cubic FeCo(110) grown on cubic Co2MnGa(110) / ML-r2SCAN+rVV10 (remark: this method failed a lab check) / work of separation (WoS): 5.14 J m-2